compound, space group, case, functional, remark, result
a-Si0.46Ba0.38K0.16O1.38, -, -, ML-r2SCAN, a learned potential made the glass, static dielectric constant 10.0
NiRh4Al5, P4/mmm, -, ML-r2SCAN, -, formation energy -1.07 eV per atom
P2O5, Pmmn, "S on P's site, in the growth that favours it most", ML-r2SCAN+rVV10 with HSE06 band edges, further charges may be stable, formation energy with Fermi level in mid gap 1.69 eV
P63/mcm Y5Ge3 (0001) contact to P41212 TeO2 (101), -, -, ML-r2SCAN+rVV10 with HSE06 band edges, this method failed a lab check, electron barrier 1.14 eV
TlLaI4, P2/m, -, ML-r2SCAN+rVV10, -, formation energy -1.36 eV per atom
Bi13O2 (211), P-1, -, ML-r2SCAN, -, work function 4.02 eV
Sc4PtMo3, Pmm2, -, ML-r2SCAN, -, formation energy -0.27 eV per atom
YCuSe2, C2/m, "As on Se's site, in the growth that favours it most", ML-r2SCAN with HSE06 band edges, further charges may be stable, formation energy with Fermi level in mid gap 1.05 eV